Estimates, from a fitted model

Columns: ML-estimated band gap E_g [eV]; ML-estimated Debye characteristic temperature [kelvins]; ML-estimated highest zone-center phonon frequency [cm⁻¹]; ML-estimated room-temperature thermal conductivity [W/(m K)]
Rb3YHf2Te6 (No. 12) 0.9 150 183 1.1
Rb0.8Cs0.2GeCl3 3.9 160 322 0.54
Lu0.95Pr0.05AsO4 5.7 430 903 8
Bi1.25B0.75Te0.26Se2.74 0.9 160 671 0.60
Ag0.8Tl0.2AlSe2 2.2 200 390 0.46
Sr0.2TaCo0.3O3 2.8 430 897 2.2
ScCo0.1Cu0.9Ca0.01O2 3.7 460 713 4.6
LiGa5S8 3.5 310 441 2.8